Predictions of a model fitted to DFT for materials that may not exist (not calculations)

ML-r2SCAN run on Lu7InTa8O32 in C2 finished: electronic contribution to the dielectric constant from r2SCAN = 4.46
ML-r2SCAN run on a-SiO2/a-HfO2 (oxide layer: 50% Ge + 50% Zr) (remark: a learned potential made the glass; this method failed a lab check; the HfO2 is largely crystalline) finished: change in threshold voltage = -0.083 V
ML-r2SCAN run on Fe5(PO4)4 in P-1 finished: plasma energy = 0.41 eV
ML-r2SCAN run on amorphous Ta69Mo28Ni3 (remark: a learned potential made the glass; the modulus is about 15% above a fully relaxed glass's) finished: modulus of elasticity = 147 GPa
ML-r2SCAN+rVV10 on a learned potential's paths run on Mg2TeSe in F-43m, vacancy-mediated Mg self-diffusion, ion charge: 2, path: the easiest finished: migration energy = 0.67 eV
ML-r2SCAN with HSE06's shift run on amorphous Te73Se22Ge5 (remark: a learned potential made the glass; this method failed a lab check) finished: predicted Tauc gap = 0.61 eV
ML-r2SCAN run on amorphous Ta71Si19Ti10 oxide (remark: a learned potential made the glass) finished: dielectric constant κ (static) = 15.0
ML-r2SCAN+rVV10 run on Mg2SnS4 in Cmmm, temperature: 300 finished: direction-averaged phonon thermal conductivity of the isotopically pure crystal at room temperature from the Boltzmann transport equation with r2SCAN = 5.3 W/(m·K)